A fitted model's guesses for possibly hypothetical materials

formula & symmetry & functional & result \\
\hline
AuNi₂Ba & Pmma & ML-r²SCAN & abs(P(E_F)) 24.5 % \\
BaScCu2HgBiTe6 & P3m1 & ML-r2SCAN+rVV10 & splitting of the top two valence bands 0.027 eV \\
PbS(100) [Fm-3m] deposited on AlN(0001)A [P6₃mc] & - & ML-r2SCAN+rVV10 & interface dipole potential 0.23 eV \\
TiSnSrO₅ & C2/c & ML-r²SCAN & energy difference between the first and second conduction bands 0.33 eV \\